Output of a DFT surrogate for real and hypothetical materials:

Task: estimate the ML-r2SCAN+rVV10 with HSE06 band edges result for Ge (110) [Fd-3m] deposited on AlInAs2 (112) [P-4m2] [zincblende (110)].
Answer: ΔEv (film relative to the substrate) 0.85 eV

Task: estimate the ML-r2SCAN+rVV10 result for a (11-23)-oriented surface of TiBi [R-3m].
Answer: electron work function 4.26 eV

Q: What does ML-BEEF-vdW, on RPBE's structures give for a (111)-oriented surface of face-centered cubic gold?
A: The E_ads(H) from BEEF-vdW is 0.32 eV.

Q: What does ML-r2SCAN+rVV10 give for Ir (111) bonded to TaC (001) (remark: this method failed a lab check)?
A: The work of interfacial separation per unit area is 3.79 J m⁻².

Task: estimate the ML-r2SCAN with HSE06 band edges result for NiAs2/ZnO (000-1) (remark: this method failed a lab check).
Answer: n-SBH 0.66 eV

Task: estimate the ML-HSE06 + spin-orbit coupling result for GaAs/GaP0.25Sb0.75 on GaAs(001) (remark: this method failed a lab check).
Answer: ΔEc (second layer relative to the first layer) 0.21 eV

Q: What does ML-r2SCAN+rVV10 with HSE06 band edges give for an antimony atom occupying a tin lattice site in Ag2BeSnSe4 [I-42m] (in the growth that favours it most) (remark: further charges may be stable)?
A: The energy of defect formation with the Fermi level at the gap centre is 0.71 eV.

Q: What does ML-r2SCAN+rVV10 give for Hf3MgIn [I4mm]?
A: The predicted bandgap is 0.00 eV.

Q: What does ML-r2SCAN with HSE06's shift give for amorphous Hf-Mg-P-O (cation ratio Hf:Mg:P = 72:23:5) (remark: a learned potential made the glass; this method failed a lab check)?
A: The predicted Tauc-plot optical bandgap is 5.61 eV.

Q: What does ML-r²SCAN give for crystalline Nb3Ta on top of amorphous HfSiO4, with 4.5 interfacial O atoms per nm² (remark: a learned potential made the glass)?
A: The rigid work of separation is 1.68 J m⁻².

Q: What does ML-HSE06 + spin-orbit coupling give for the SiGe (Ge fraction 0.90625)–SiGe (Ge fraction 0.59375) heterointerface on InP(001) (remark: this method failed a lab check)?
A: The ΔEc (second layer relative to the first layer) is -0.09 eV.

Task: estimate the ML-HSE06 result for Cu3In2MoO9 [Cmcm].
Answer: predicted bandgap 2.61 eV